AlN(11$\bar{2}$0)/BiTaO$_4$(010) heterojunction | ML-r2SCAN+rVV10 with HSE06 band edges | barrier height for holes going from AlN to BiTaO$_4$ 1.26 eV
BeS(110)/SnO$_2$(100) heterojunction | ML-r2SCAN+rVV10 with HSE06 band edges | barrier height for holes going from BeS to SnO$_2$ 2.14 eV